Estimated by a model fitted to DFT

When the Fe_Al-Mn_i complex in α-Al2O3 is calculated with ML-predicted HSE06 (remark: shallow levels aren't counted), the position of the +1/0 level above the VBM is 3.96 eV.